Values estimated by a neural network for known or invented materials

Formula & Space group & Case & Functional & Ionization potential [eV] \\
\hline
TiTaSbO₆ & P-1 & (001) surface plane, from the bulk band edges & ML-r2SCAN & 5.95 \\
K₃TaPoSe₃ & R3m & (11-20) surface plane, from the bulk band edges & ML-HSE06 & 3.83 \\
In₄Te₃S & P6₃mc & (11-20) surface plane, from the bulk band edges & ML-r2SCAN & 4.91 \\
NaLiCa₄Sb₂O₂ & Pmm2 & (010) surface plane, from the bulk band edges & ML-HSE06 & 2.22 \\
Ca₅Sb₂O₁₀ & Cmc2₁ & (010) surface plane, from the bulk band edges & ML-HSE06 & 7.12 \\
Ca₄Mg₂Sn₃As₄P₄ & Cc & (010) surface plane, from the bulk band edges & ML-r2SCAN & 4.34 \\
LiRbGdNbO₅ & P4/nmm & (100) surface plane, from the bulk band edges & ML-HSE06 & 4.92 \\
CaMg₂NiO₄ & Pbcn & (111) surface plane, from the bulk band edges & ML-HSE06 & 5.19 \\
LuYTe₃ & C2 & (201) surface plane, from the bulk band edges & ML-r²SCAN+rVV10 & 5.20 \\
AgLi₂PSe₄ & I-42m & (101) surface plane, from the bulk band edges & ML-r2SCAN & 5.15 \\
Zn2GaSbN4 & Pmn21 & (120) surface, from the bulk band edges & ML-HSE06 & 6.07 \\
SrTiF₆ & Fm-3m & (110) surface plane, from the bulk band edges & ML-HSE06 & 11.03 \\
BiFeO₃ & Pnma & (100) surface plane, from the bulk band edges & ML-r²SCAN+U & 5.98 \\
GaAlSeS & P3m1 & (11-20) surface plane, from the bulk band edges & ML-r²SCAN+rVV10 & 5.54 \\
SrZnAsF & P4/nmm & (110) surface plane, from the bulk band edges & ML-HSE06 & 3.90 \\
SiTeSe & P2₁/c & (100) surface plane, from the bulk band edges & ML-HSE06 & 5.88 \\